Machine-learning estimates for materials that may not exist (not calculations):

Q: What does ML-DFT (r2SCAN) give for the (11-1) surface of Y16PdBi15O48 (P-1, #2)?
A: The surface energy is 0.8 J/m2.

Task: estimate the ML model of a dielectric-dependent hybrid + SOC result for the Ba0.5Sr0.5Hf0.25Sn0.75O3/Sr0.5Pb0.5TiO3 interface (substrate: KTaO3(001)) (remark: this method failed a lab check).
Answer: conduction band offset of Sr0.5Pb0.5TiO3 with respect to Ba0.5Sr0.5Hf0.25Sn0.75O3 -1.1 eV

Q: What does ML-r²SCAN+rVV10 give for MgBa2TeSe2 (Cmc21, #36)?
A: The ΔE_f is -1.9 eV/atom.

Q: What does ML-r²SCAN+rVV10, with HSE06's ε∞ give for Mn3Ga6GeS14 (C2/m)?
A: The static k value is 11.

Q: What does ML-DFT (r2SCAN) give for Ti6FeW5 (Cmmm, #65)?
A: The ΔE_f is 0.0 eV/atom.

Q: What does ML-DFT (r2SCAN) give for a pair of Au_La and La_Au antisite defects in La12Co6Au (Im-3, #204) (charge: 0)?
A: The site-exchange energy for two neighboring atoms is 1.6 eV.

Q: What does ML-r²SCAN+U give for the (0001) surface of Sc3CrO6 (P-31c)?
A: The VBM depth below vacuum is 5.4 eV.

Task: estimate the ML-DFT (r2SCAN) result for a pair of Cu_P and P_Cu antisite defects in CuP2O6 (copper(II) metaphosphate) (C2/m, #12) (charge: 0).
Answer: site-exchange energy for two neighboring atoms 4.0 eV

Q: What does ML-r²SCAN+rVV10 with HSE06 band edges give for xenotime TbPO4 (100) contacted by orthorhombic NbB (010) (remark: this method failed a lab check; 4f levels left out)?
A: The electron barrier height is 2.7 eV.

Q: What does ML-r²SCAN+rVV10 give for POCl2 (P-1, #2)?
A: The CBM effective mass is 2.4 m_0.

Q: What does ML-DFT (r2SCAN) give for non-crystalline Si0.83Sr0.17O0.48N0.9 (remark: a learned potential made the glass)?
A: The dielectric constant κ (static) is 9.

Task: estimate the ML-DFT (r2SCAN) result for a neutral Zn vacancy in Ti3NbZn8 (P3m1) (Zn-rich).
Answer: ΔE_f 1.7 eV

Q: What does ML-hybrid DFT (HSE06) give for GdBi2O4At (Pc, #7)?
A: The optical permittivity ε_opt is 6.2.

Q: What does ML-r²SCAN+rVV10 give for K3Rb2GeAs3 (Cmce, #64)?
A: The CBM effective mass is 0.5 m_0.

Task: estimate the ML-r²SCAN, from the Fermi surface result for CsRbCd5TlAs2 (C2/m, #12).
Answer: mean free-carrier plasma frequency ω_pl 2.5 eV

Q: What does ML-r²SCAN+rVV10 with HSE06 band edges give for Cmcm La3TaO7(001) on I41/amd LuPO4(100)?
A: The valence band offset of La3TaO7 with respect to LuPO4 is 1.4 eV.

Task: estimate the ML-DFT (PBEsol) result for NbCoGe (P63/mmc, #194).
Answer: electrical resistivity at 300 K 48 μΩ-cm

Task: estimate the ML-DFT (r2SCAN) result for non-crystalline Se31S24Ge23Te22 (remark: a learned potential made the glass).
Answer: dielectric constant κ (static) 10

Q: What does ML-r²SCAN+rVV10 with HSE06 band edges give for Te(i) in CeIn3Te6 (Cm, #8) (at the chemical potential limit most favorable to the defect) (remark: further charges may be stable)?
A: The formation energy with the Fermi level at midgap is 0.9 eV.

Task: estimate the ML-DFT (r2SCAN) result for Mn(BCl4)2 (P-4n2, #118).
Answer: hole effective mass m_h* 15 m_0

Task: estimate the ML-hybrid DFT (HSE06) result for the (110) surface of AgBS2 (I-42d) (from the bulk band edges).
Answer: VBM depth below vacuum 6.2 eV

Q: What does ML-DFT (r2SCAN) give for MgRu2Co3 (P-62m, #189)?
A: The estimated E_g is 0.0 eV.

Q: What does ML-r²SCAN+rVV10 give for V2SiSe5 (P-4m2, #115)?
A: The shear modulus μ is 25 GPa.

Task: estimate the ML-HSE06 + SOC result for GaAs0.8125P0.1875/Zn0.4375Cd0.5625S on GaAs(001) (remark: this method failed a lab check).
Answer: conduction band offset of Zn0.4375Cd0.5625S with respect to GaAs0.8125P0.1875 -0.4 eV

Task: estimate the ML-DFT (r2SCAN) result for Sr9Li6Fe6Ge11 (Cmcm, #63).
Answer: bulk elastic modulus 46 GPa

Task: estimate the ML-DFT (r2SCAN) result for MgZrTi (Cmcm, #63).
Answer: estimated E_g 0.0 eV

Task: estimate the ML-r²SCAN with HSE06 band edges result for VRh3 deposited on Ga2AsP (001) (remark: this method failed a lab check).
Answer: electron barrier height 1.1 eV

Task: estimate the ML-DFT (r2SCAN) result for IrAsTe (P21/c, #14).
Answer: hole effective mass m_h* 0.3 m_0

Task: estimate the ML-DFT (r2SCAN) result for Ti2ReAl3 (P63/mmc).
Answer: shear modulus μ 96 GPa

Q: What does ML-r²SCAN+U give for BiCu2O4 (C2/c, #15)?
A: The CBM effective mass is 1.8 m_0.

Q: What does an ML model of the study of a defect (r²SCAN+rVV10, against HSE06's band edges, with one trapped carrier's self-interaction removed) give for Ne(i) in AgMg2GaTe4 (I-42m, #121) (remark: further charges may be stable)?
A: The defect formation energy at mid-gap under the most favorable growth conditions is 1.4 eV.

Task: estimate the ML-r²SCAN+rVV10 result for In (101) deposited on TiSi2 (001) (C49 type) (remark: this method failed a lab check).
Answer: reversible work per unit area to separate the interface into two free surfaces 1.5 J/m2